Machine-learning estimates, not calculations

Compound & Symmetry & System & Theory & Migration barrier [eV] \\
\hline
hexagonal lanthanum oxide & #164 & vacancy-assisted diffusion of substitutional Re on La sites, 1- charge state & estimated DFT (r2SCAN) & 2.18 \\